Values estimated by a neural network for possibly hypothetical materials

crystal, symmetry, theory, remark, minimum phonon thermal conductivity [W m⁻¹ K⁻¹]
Sr6NiIn(BO3)6, P21/m, ML-r²SCAN+U, -, 1.3
Y3CoMn3, C2/m, ML-DFT-r2SCAN, "probably metallic, and in good metals electrons carry most of the heat", 0.68
La8InGa2, Immm, ML-DFT-r2SCAN, "probably metallic, and in good metals electrons carry most of the heat", 0.33
Ca2Cu2O, C2/c, ML-DFT-r2SCAN, "probably metallic, and in good metals electrons carry most of the heat", 0.82
Zr2RhIn, P4/mmm, ML-DFT-r2SCAN, "probably metallic, and in good metals electrons carry most of the heat", 0.72
LiBiS2, C2/m, ML-r²SCAN+U, -, 0.53
CaCuF4, R3m, ML-DFT-r2SCAN, -, 1.1
MgFe4Zr8, I4/mmm, ML-DFT-r2SCAN, "probably metallic, and in good metals electrons carry most of the heat", 0.72
Sr4Y2V4Ni3Ag4O22, P-1, ML-r²SCAN+U, -, 1.0
Y8AuIn2, Immm, ML-DFT-r2SCAN, "probably metallic, and in good metals electrons carry most of the heat", 0.48
La5Al2As, I4/mcm, ML-DFT-r2SCAN, "probably metallic, and in good metals electrons carry most of the heat", 0.42
Y2MgTi8VW4, P4/mmm, ML-DFT-r2SCAN, "probably metallic, and in good metals electrons carry most of the heat", 0.71
Mg14ZnBi, P-6m2, ML-DFT-r2SCAN, "probably metallic, and in good metals electrons carry most of the heat", 0.69
Sr2YCu2AcO8, P4/mbm, ML-DFT-r2SCAN, -, 1.3
C4H8NiNO2Se, P212121, ML-r²SCAN+rVV10, -, 1.1
Co4Ti3, I4/mmm, ML-DFT-r2SCAN, "probably metallic, and in good metals electrons carry most of the heat", 1.3